CsGaCl4 (cesium tetrachlorogallate) (No. 15) by ML-r²SCAN and r²SCAN+rVV10 => electronic contribution to the dielectric constant 2.54
Sr3SnOSe4 (Cmcm) by ML-HSE06 => electronic contribution to the dielectric constant 5.11
KNaEuTaO5 (No. 129) by ML-r²SCAN and HSE06 => electronic contribution to the dielectric constant 3.20
Gd4Si2Bi6O19 (Pm) by ML-HSE06, on the structure from r²SCAN+rVV10 => high-frequency dielectric constant (HSE06) 4.46
ZrTe7Se8O32 (No. 1) by ML-HSE06 => electronic contribution to the dielectric constant 3.98
B2SiO4S (Pbcm) by ML-r2SCAN => electronic contribution to the dielectric constant 2.78
Ho4Ti2SnO12 (R-3) by ML-r2SCAN => electronic contribution to the dielectric constant 4.71
Y2Ba2O7 (No. 8) by ML-HSE06 => electronic contribution to the dielectric constant 3.48
Zn4Ag3SnF13 (Pna21) by ML-r2SCAN => r2SCAN high-frequency relative permittivity 2.97
Rb2HfTe3O12 (No. 166) by ML-HSE06 => electronic contribution to the dielectric constant 3.37
Sr3Ta2O8 (No. 166) by ML-r2SCAN => electronic contribution to the dielectric constant 3.33
Tm4Ti3O12 (No. 139) by ML-HSE06 => electronic contribution to the dielectric constant 4.67